Surrogate-model predictions

Within ML-estimated HSE06, interstitial Cu adjacent to Be substituting for Si (Cuᵢ–Be_Si) in 4H-silicon carbide [P6₃mc] is found to have an E_bind (energy released on pairing) for Be_Si¹⁻ + Cuᵢ¹⁺ → (Be_Si–Cuᵢ)⁰ of 1.7 eV.
Within ML-HSE06, Ti substituting for Si adjacent to As substituting for Si (TiSi–AsSi) in β-silicon nitride [P6₃/m] (remark: shallow levels aren't counted) is found to have a double acceptor level (1−/2−) above Ev of 4.14 eV.
Within ML-HSE06, S migration by the interstitial mechanism in GaSb [F-43m] (zinc-blende, charge 0) is found to have a migration barrier of 0.9 eV.
As on N's site next to P on Al's site in wurtzite AlN [P63mc] was studied in ML-HSE06 (remark: shallow levels aren't counted), where its transition level (0/2−) above Ev equals 4.86 eV.
Within ML-estimated HSE06, In substituting for La adjacent to Br substituting for O (InLa–BrO) in rhombohedral LAO [R3̄c] is found to have an E_bind (energy released on pairing) for n-type limit, EF = Ec of 0.63 eV.
Within ML-r2SCAN, Ga diffusing interstitially in tungsten diselenide (WSe₂) [P6₃/mmc] (bulk 2H, q=+1) is found to have a migration barrier of 1.41 eV.
Interstitial Cr adjacent to P substituting for O (Crᵢ–P_O) in sapphire (aluminum oxide) was studied in ML-HSE06 (remark: shallow levels aren't counted), where its double acceptor level (1−/2−) above Ev equals 7.91 eV.
Within estimated HSE06, Ag on Ge's site next to Sb on Ge's site in rutile GeO2 [P42/mnm] (remark: shallow levels aren't counted) is found to have a double acceptor level (1−/2−) above Ev of 1.68 eV.
Fe on In's site next to Mg on Zn's site in InGaZnO4 [P2/m] (an ordered alloy) was studied in estimated HSE06 (remark: shallow levels aren't counted), where its acceptor level (0/1−) below Ec equals 0.39 eV.
Interstitial Ga next to interstitial O in β-Ga2O3 [C2/m] was studied in ML-predicted HSE06, where its E_bind (energy released on pairing) for Fermi level at the host's own trapped hole's level equals -0.76 eV.
Within ML-HSE06, Al on Zr's site next to Si on Zr's site in monoclinic ZrO2 [P21/c] is found to have an E_bind (energy released on pairing) for Al_Zr⁰ + Si_Zr¹⁺ → (Al_Zr–Si_Zr)¹⁺ of 0.81 eV.
Y substituting for Be adjacent to W substituting for Be (YBe–WBe) in wurtzite beryllia was studied in estimated HSE06, where its E_bind (energy released on pairing) for W_Be²⁻ + Y_Be¹⁺ → (W_Be–Y_Be)¹⁻ equals 2.17 eV.
Ca diffusing interstitially in ordered Hf₀.₅Zr₀.₅O₂ [Pc] (ordered ferroelectric, q=+2) was studied in estimated r2SCAN, where its migration barrier equals 2.12 eV.
Within surrogate HSE06, Ag on Hf's site next to Zr on Hf's site in HfO2 [Pca21] is found to have an E_bind (energy released on pairing) for Ag_Hf⁰ + Zr_Hf⁰ → (Ag_Hf–Zr_Hf)⁰ of 0.06 eV.
Ta substituting for Ga adjacent to Si substituting for Ga (TaGa–SiGa) in gallium(III) nitride (GaN) was studied in estimated HSE06, where its E_bind (energy released on pairing) for Si_Ga¹⁺ + Ta_Ga⁰ → (Si_Ga–Ta_Ga)¹⁺ equals 0.12 eV.
Within estimated HSE06, Ta substituting for Si adjacent to Al substituting for Si (TaSi–AlSi) in hafnium orthosilicate (HfSiO₄) [I4₁/amd] (remark: shallow levels aren't counted) is found to have an acceptor level (0/1−) above Ev of 5.88 eV.